CaPtSiGa$_2$ (I$\bar{4}$m2) by ML-DFT-r2SCAN -> shear modulus μ 35 GPa
NaPbMgAlS$_4$ (Pc), (10$\bar{1}$)-oriented surface by ML-DFT-r2SCAN -> surface energy 0.4 J/m^2
In$_{0.1875}$Ga$_{0.8125}$As$_{0.5625}$P$_{0.4375}$–Al$_x$Ga$_{1-x}$As (x = 0.4375) heterointerface (substrate: GaAs(001)) by ML-HSE06+SOC (remark: this method failed a lab check) -> conduction band offset E$_c$(Al$_{0.4375}$Ga$_{0.5625}$As) − E$_c$(In$_{0.1875}$Ga$_{0.8125}$As$_{0.5625}$P$_{0.4375}$) 0.3 eV
In$_2$AsP–a-Zn$_{0.7}$Zr$_{0.3}$O$_{0.79}$N$_{0.34}$ interface by ML-r2SCAN with hybrid band edges (remark: a learned potential made the glass; this method failed a lab check) -> conduction-edge offset (barrier for electrons) 1.3 eV
V3Zn2Cr12In (C2/m) by ML-DFT-HSE06 -> estimated band gap 0.0 eV
amorphous Si$_{0.23}$Te$_{0.37}$S$_{0.4}$ by ML-r2SCAN with HSE06's shift (remark: a learned potential made the glass; this method failed a lab check) -> estimated band gap energy by the Tauc method 1.1 eV
KNaTaWS$_6$ (P4bm) by ML-DFT-r2SCAN -> ρ(300 K) 85 micro-ohm cm
LiAlC$_2$S$_6$ bilayer by ML-r2SCAN+rVV10 (remark: this method failed a lab check) -> separation energy per unit area 0.24 J/m^2
Rb$_4$NaCuO$_3$ (C2/m) by ML-r2SCAN and HSE06 -> electronic contribution to the dielectric constant 2.9
DyCr$_6$Ge$_6$ (P6/mmm), (30$\bar{3}$1)-oriented surface by ML-DFT-r2SCAN -> surface energy 1.5 J/m^2
P (Cmce), dilute limit of Ge doping by ML-r2SCAN+rVV10 -> solution energy relative to the elemental solute 0.7 eV
SrNpNiS$_4$ (Pmn2$_1$) by ML-HSEsol (remark: without LO-TO splitting) -> highest optical phonon frequency at Γ 375 cm⁻¹